Formula, Space group, Functional, Remark, Result
monoclinic Hf4ZnC3As, No. 11, ML-r2SCAN meta-GGA, -, E_coh per atom 6.79 eV/atom
cubic TiNi3B, No. 221, ML-r2SCAN meta-GGA, -, average phonon wavenumber 256 1/cm
SrGd2PtO5, P4/mbm, ML-r2SCAN meta-GGA, -, vibrational Helmholtz free energy at 50 K 50.5 meV per atom
tetragonal BaCaCePdO6, No. 115, ML-r2SCAN meta-GGA, -, predicted E_g (direct) 1.61 eV
H-terminated diamond (100) covered by AuPb2, -, ML-r2SCAN with HSE06 band edges, this method failed a lab check, φ_Bp 0.46 eV
L10 TaIr, -, ML-r2SCAN meta-GGA, -, maximum phonon gap 1 1/cm
LaZnSi, I41md, ML-r2SCAN meta-GGA, -, calculated density 5.71 g cm⁻³
orthorhombic La12Sc4Al2Zn3N5, No. 59, ML-r2SCAN meta-GGA, -, bare Drude plasma energy 1.81 eV